Surrogate-model predictions

We ran ML-predicted HSE06 on Mn atom at an interstitial site in charge state +2 in hafnon, HfSiO4 and found that its long-range migration barrier is 0.4 eV.
When interstitial vanadium diffusion in rutile germanium oxide (q = +5) is calculated with ML-r2SCAN meta-GGA, the migration barrier is 0.94 eV.
We ran ML-predicted r2SCAN on Ag substituting Ni and migrating via a Ni vacancy in NiSi2 (fluorite-type) and found that its energy barrier for diffusion (excluding formation) is 3.35 eV.
When the interstitial Lu atom, q = +3 in SnO2 in P42/mnm (rutile) is calculated with ML-estimated r2SCAN, the activation energy for migration is 1.11 eV.
We ran surrogate r2SCAN on the interstitial Co atom with charge 0 in bixbyite In2O3 and found that its migration energy is 0.63 eV.
When Al migration by the vacancy mechanism in CoSi2 in Fm-3m (fluorite-type, on Si's site, paired with a vacancy of Si) is calculated with surrogate r2SCAN, the migration barrier is 1.96 eV.
When the -1 state of the I_C–V_C complex in SiC (4H) is calculated with ML-predicted r2SCAN, the rate-limiting migration barrier is 4.56 eV.
We ran ML-HSE06 on interstitial nitrogen diffusion in Y2O3 in Ia-3 (bixbyite, charge -1) and found that its migration barrier is 1.57 eV.
When Co(i) [0] in InGaAs2 (ordered zinc-blende) is calculated with ML-HSE06, the migration barrier is 0.27 eV.
We ran estimated HSE06 on interstitial Hf diffusion in ZrO2 in P42/nmc (tetragonal, charge +4) and found that its activation energy for migration is 2.61 eV.
We ran ML-HSE06 on Sn_int in the +4 charge state in ZnTe in F-43m (zinc-blende) and found that its energy barrier for diffusion (excluding formation) is 1.58 eV.
We ran ML-r2SCAN on Ru migration by the vacancy mechanism in ZrN in Fm-3m (rock-salt, on Zr's site, paired with a vacancy of Zr) and found that its energy barrier for diffusion (excluding formation) is 3.72 eV.
When W migration by the interstitial mechanism in GaAs in F-43m (zinc-blende, charge 0) is calculated with surrogate r2SCAN, the activation energy for migration is 1.35 eV.
When interstitial Mn diffusion in AlN in P63mc (wurtzite, charge +2) is calculated with surrogate r2SCAN, the rate-limiting migration barrier is 1.97 eV.
We ran ML-r2SCAN on Bi in interstitial configuration in the +2 charge state in Si3N4 (β-phase) and found that its migration barrier is 0.4 eV.
When Li substituting La and migrating via a La vacancy in the -5 charge state in La2O3 in P-3m1 (hexagonal) is calculated with ML-predicted r2SCAN, the diffusion barrier is 1.28 eV.
When Zn migration by the vacancy mechanism in TiO2 in I41/amd (anatase, on Ti's site, paired with a vacancy of Ti, charge -4) is calculated with ML-predicted r2SCAN, the activation energy for migration is 2.29 eV.
When Na migration by the vacancy mechanism in Si in Fd-3m (diamond-cubic, on Si's site, paired with a vacancy of Si, charge -1) is calculated with ML-estimated HSE06, the activation energy for migration is 2.69 eV.
When interstitial Ag in the +2 charge state in θ-Al2O3 is calculated with estimated r2SCAN, the migration energy is 0.53 eV.
When the -3 state of N_int in polar orthorhombic HfO2 is calculated with ML-estimated r2SCAN, the long-range migration barrier is 1.29 eV.
We ran ML-estimated r2SCAN on Br in interstitial configuration in the -1 charge state in CdTe in F-43m (zinc-blende) and found that its kinetic barrier to long-range diffusion is 0.82 eV.
When Br_int in charge state +1 in WS2 (bulk 2H) is calculated with surrogate r2SCAN, the migration energy is 0.75 eV.
When Se_O–V_O pair, q = 0 in LiTaO3 in R3c (rhombohedral) is calculated with ML-HSE06, the rate-limiting migration barrier is 3.65 eV.
When Pd_int(+1) in SnO in P4/nmm (tetragonal) is calculated with estimated HSE06, the long-range migration barrier is 0.53 eV.
We ran estimated r2SCAN on interstitial Be, q = 0 in zinc-blende GaP and found that its diffusion barrier is 0.82 eV.
We ran estimated r2SCAN on vanadium interstitial migration in diamond-cubic Ge (charge state 0) and found that its migration barrier is 0.96 eV.
We ran ML-estimated r2SCAN on interstitial Ti diffusion in InGaZnO4 in P2/m (ordered crystalline, charge +2) and found that its kinetic barrier to long-range diffusion is 1.1 eV.
When mobile interstitial Sc [+3] in tetragonal SrTiO3 is calculated with surrogate r2SCAN, the diffusion barrier is 1.63 eV.
When B on Sc moving with a neighbouring V_Sc, q = -3 in Sc2O3 (bixbyite) is calculated with estimated HSE06, the migration enthalpy is 2.07 eV.
We ran ML-predicted HSE06 on interstitial Br diffusion in ZnO in P63mc (wurtzite, charge +3) and found that its hopping barrier for long-range diffusion is 1.07 eV.
We ran ML-estimated r2SCAN on vacancy-assisted Br on O sites (with V_O) in the +1 charge state in SiO2 (α-quartz) and found that its migration enthalpy is 4.73 eV.
We ran estimated r2SCAN on Mo_C + V_C complex in TaC in Fm-3m (rock-salt) and found that its migration enthalpy is 4.05 eV.